Surrogate-model predictions

I4/mcm Zr2Si(101) on Pnma YF3(010) by surrogate r2SCAN+rVV10 (remark: this method failed a lab check: work of separation) -> ideal work of separation 0.91 J m⁻²
P6_3/mmc Ti2InN(0001)/Pm-3m PrHg(110) junction by surrogate r2SCAN+rVV10 -> ideal work of separation 2.7 J m⁻²